Predictions of a model fitted to DFT for possibly hypothetical materials.

With ML-DFT-HSE06, we obtain for the (001) surface of HgCd3Se4 [I-42m] (from the bulk band edges) an ionization energy of 5.87 eV.
With ML-r²SCAN+rVV10, we obtain for the (001) surface of AlS [P2/m] (from the bulk band edges) an ionization energy of 5.98 eV.
Calculations on the (112) surface of GaInP2 [P-4m2] (from the bulk band edges) with ML-DFT-r2SCAN yield an ionization energy of 5.36 eV.
Calculations on the (100) SbON surface [P2_1/c, #14] (from the bulk band edges) with ML-DFT-HSE06 yield an ionization energy of 6.21 eV.
With ML-DFT-r2SCAN, we obtain for a (001)-oriented surface of ZrSn3O8 (zirconium tin oxide) [P2_1/m, #11] (from the bulk band edges) an ionization energy of 7.89 eV.
With ML-DFT-r2SCAN, we obtain for the (110) surface of CuCrHfS4 [Imma] (from the bulk band edges) an ionization energy of 5.40 eV.
With ML-r²SCAN+rVV10, we obtain for a (101)-oriented surface of BaMgTe2 (barium magnesium telluride) [Pnma, #62] (from the bulk band edges) an ionization energy of 4.71 eV.
With ML-r²SCAN+rVV10, we obtain for a (10-11)-oriented surface of HgSe (mercury selenide) [P3_221, #154] (from the bulk band edges) an ionization energy of 5.77 eV.
Calculations on the (01-11) K3Tl(SeO4)2 surface [P-3m1, #164] (from the bulk band edges) with ML-DFT-r2SCAN yield an ionization energy of 5.44 eV.
With ML-DFT-r2SCAN, we obtain for the (10-17) Cs2Th(BO3)2 surface [R-3m, #166] (from the bulk band edges) an ionization energy of 4.85 eV.
With ML-DFT-HSE06, we obtain for a (20-1)-oriented surface of MnF2 (manganese fluoride) [C2/m, #12] (from the bulk band edges) an ionization energy of 7.34 eV.
Calculations on a (010)-oriented surface of Ba2NiUO6 (barium nickel uranium oxide) [P2_1/c, #14] (from the bulk band edges) with ML-r²SCAN+U yield an ionization energy of 5.83 eV.